Values estimated by a neural network for possibly hypothetical materials (not first-principles results)

amorphous Hf39La31Zr23B7 oxide by ML-r²SCAN+rVV10 (remark: a learned potential made the glass) -> mass density 7.1 g cm⁻³